Neural-network predictions for possibly hypothetical materials (not calculations).

Task: estimate the ML-DFT (r2SCAN) result for a-(Al₀.₅₈Sc₀.₂₆La₀.₁₆)₂O₃ (remark: a learned potential made the glass).
Answer: total dielectric constant (electronic + ionic) 14.1

Task: estimate the ML-DFT (r2SCAN) result for amorphous Al92Hf4Zr4 oxide (remark: a learned potential made the glass).
Answer: total dielectric constant (electronic + ionic) 9.5

Task: estimate the ML-DFT (r2SCAN) result for a-P-Hf-O (cation ratio P:Hf = 68:32) (remark: a learned potential made the glass).
Answer: total dielectric constant (electronic + ionic) 6.85

Q: What does ML-DFT (r2SCAN) give for a-Si₃₂.₇Sr₄.₃Nb₁.₉O₃₄.₂N₂₆.₉ (remark: a learned potential made the glass)?
A: The total dielectric constant (electronic + ionic) is 7.8.

Q: What does ML-DFT (r2SCAN) give for a-B-Zn-Si-Ti-O (cation ratio B:Zn:Si:Ti = 45:26:20:9) (remark: a learned potential made the glass)?
A: The total dielectric constant (electronic + ionic) is 6.63.

Q: What does ML-DFT (r2SCAN) give for a-Ga-Zn-Ge-O (cation ratio Ga:Zn:Ge = 52:41:7) (remark: a learned potential made the glass)?
A: The total dielectric constant (electronic + ionic) is 11.7.

Task: estimate the ML-DFT (r2SCAN) result for a-Si₂₈.₉B₁₀.₇O₃₃.₂N₂₇.₂ (remark: a learned potential made the glass).
Answer: total dielectric constant (electronic + ionic) 5.29

Task: estimate the ML-DFT (r2SCAN) result for amorphous Si51Hf32Ca17 oxide (remark: a learned potential made the glass).
Answer: total dielectric constant (electronic + ionic) 8.9

Q: What does ML-DFT (r2SCAN) give for amorphous silicon-arsenic-selenium (8 at.% Si, 3 at.% As and 89 at.% Se) (remark: a learned potential made the glass)?
A: The total dielectric constant (electronic + ionic) is 7.6.

Task: estimate the ML-DFT (r2SCAN) result for a-Te-Al-Ti-O (cation ratio Te:Al:Ti = 57:36:7) (remark: a learned potential made the glass).
Answer: total dielectric constant (electronic + ionic) 14.2

Task: estimate the ML-DFT (r2SCAN) result for amorphous Sb40Te31Se29 (remark: a learned potential made the glass).
Answer: total dielectric constant (electronic + ionic) 40.5

Task: estimate the ML-DFT (r2SCAN) result for amorphous Ba-doped SiO₂ (8 cation % Ba) (remark: a learned potential made the glass).
Answer: total dielectric constant (electronic + ionic) 4.84

Task: estimate the ML-DFT (r2SCAN) result for amorphous B62Se20Te18 (remark: a learned potential made the glass).
Answer: total dielectric constant (electronic + ionic) 11.5

Q: What does ML-DFT (r2SCAN) give for a-Al₂₄.₈Si₁₆.₆O₃₅.₂N₂₃.₄ (remark: a learned potential made the glass)?
A: The total dielectric constant (electronic + ionic) is 8.3.

Q: What does ML-DFT (r2SCAN) give for amorphous Si83B12Fe5 oxynitride with 23% N (remark: a learned potential made the glass)?
A: The total dielectric constant (electronic + ionic) is 4.84.

Task: estimate the ML-DFT (r2SCAN) result for a-Al-Si-Bi-O (cation ratio Al:Si:Bi = 52:43:5) (remark: a learned potential made the glass).
Answer: total dielectric constant (electronic + ionic) 6.52

Q: What does ML-DFT (r2SCAN) give for amorphous Ga92Si8 oxide (remark: a learned potential made the glass)?
A: The total dielectric constant (electronic + ionic) is 10.5.

Task: estimate the ML-DFT (r2SCAN) result for amorphous germanium-antimony-selenium (12 at.% Ge, 17 at.% Sb and 71 at.% Se) (remark: a learned potential made the glass).
Answer: total dielectric constant (electronic + ionic) 14.0

Q: What does ML-DFT (r2SCAN) give for a-Hf-Si-Sr-O (cation ratio Hf:Si:Sr = 53:34:13) (remark: a learned potential made the glass)?
A: The total dielectric constant (electronic + ionic) is 11.7.

Task: estimate the ML-DFT (r2SCAN) result for amorphous S63Mg37 oxide (remark: a learned potential made the glass).
Answer: total dielectric constant (electronic + ionic) 5.71

Q: What does ML-DFT (r2SCAN) give for amorphous In50Al27Ta23 oxide (remark: a learned potential made the glass)?
A: The total dielectric constant (electronic + ionic) is 15.2.

Q: What does ML-DFT (r2SCAN) give for amorphous Si62Mg38 oxide (remark: a learned potential made the glass)?
A: The total dielectric constant (electronic + ionic) is 6.08.

Q: What does ML-DFT (r2SCAN) give for a-Al-Hf-O (cation ratio Al:Hf = 72:28) (remark: a learned potential made the glass)?
A: The total dielectric constant (electronic + ionic) is 11.5.

Task: estimate the ML-DFT (r2SCAN) result for amorphous Te71In17Ge7Al5 oxide (remark: a learned potential made the glass).
Answer: total dielectric constant (electronic + ionic) 17.9